Rough figures, taken from calculations and perturbed at random

[approximate HSE06] wurtzite BeO in P63mc, F on the O sublattice in the first coordination shell of the F-on-O substitution: defect-pair binding energy for F_O(-1) + F_O(-1) → F_O–F_O(-2) = 0.52 eV
[approximate HSE06] diamond, Mg_C-C_i complex: stabilization energy of the pair in Mg_C(-2) + C_i(0) → Mg_C–C_i(-2) = 2.52 eV
[approximate HSE06] β-Ga2O3 in C2/m, Be on Ga's site next to Be on Ga's site (remark: the host may rearrange around Be_Ga–Be_Ga(+1)): binding energy of the pair in charge state +1 = 0.69 eV
[approximate HSE06] β-Si3N4 in P63/m, C_N-Ti_Si complex: complex binding energy, C_N(+1) + Ti_Si(0) → C_N–Ti_Si(+1) = -0.2 eV